formula, space group, theory, current spin polarisation P [%]
La₃IrCu, No. 123, ML-DFT (r2SCAN), 2
V₃O₅, No. 15, ML-DFT (r2SCAN), 100
CoSAu, No. 12, ML-DFT (r2SCAN), 27
Sc₆NiS₂, No. 166, ML-DFT (r2SCAN), 6
Mn₉Al₂GeP₂C₄, No. 187, ML-DFT (r2SCAN), 6
Ba2MgMnNi3As6, P-1, ML-DFT (r2SCAN), 18
Zr₂Fe₂Ir₁₅, No. 166, ML-DFT (r2SCAN), 3
NbMnAu14, Ibca, ML-DFT (r2SCAN), 2